formula & space group & case & functional & remark & result \\
\hline
R-3m NaHF2(01-12) on C2/m Gd3BiO3(001) & - & - & ML-r2SCAN+rVV10 with HSE06 band edges & 4f levels left out & ΔE$_{v}$ (NaHF$_{2}$ relative to Gd$_{3}$BiO$_{3}$) -7.25 eV \\
Ni$_{8}$Ag & P$\bar{3}$1m, No. 162 & - & ML-r²SCAN & - & modulus of rigidity (G) 84 GPa \\
Ba$_{2}$RuO$_{5}$(105) & I4mm, No. 107 & from the bulk band edges & ML-r²SCAN & - & valence band maximum below the vacuum level 4.41 eV \\
ordered InAs$_{0.2}$P$_{0.8}$ & I$\bar{4}$, No. 82 & - & ML-r2SCAN+rVV10 & - & conduction-band effective mass 0.070 m_0 \\
β-Al0.25In0.25Ga1.5O3/β-Al0.5In0.5GaO3 on β-Al1.25Ga0.75O3(010) & - & - & an ML model of a dielectric-dependent hybrid + SOC & this method failed a lab check & ΔE$_{c}$ (β-Al$_{0.5}$In$_{0.5}$GaO$_{3}$ relative to β-Al$_{0.25}$In$_{0.25}$Ga$_{1.5}$O$_{3}$) -0.14 eV \\
NiZn on O-terminated diamond(001) & - & - & ML-r²SCAN & - & interfacial energy γ -1.86 J/m2 \\
La3ZnAlS7 & P63 & Zr on La's site & ML-HSE & further charges may be stable & (1+/0) CTL above the VBM 2.27 eV \\
Nb$_{11}$CN$_{12}$(01$\bar{1}$5) & R3m, No. 160 & - & ML-r²SCAN & - & electron work function 3.95 eV \\
AgAsBr6 & R-3 & - & ML-r²SCAN & - & static relative permittivity 12.8 \\
P42/nmc ZrO2(100) on F-43m SiGe(110) & - & - & ML-r2SCAN+rVV10 & this method failed a lab check & work of separation per unit area 1.62 J/m2 \\
Ra4SbBr4 & C2/m & - & ML-r2SCAN+rVV10 & - & predicted electronic band gap 0.00 eV \\
non-crystalline As$_{37}$Ge$_{20}$S$_{43}$ & - & - & ML-r2SCAN+D3 & a learned potential made the glass & energy of formation per atom -0.09 eV atom⁻¹ \\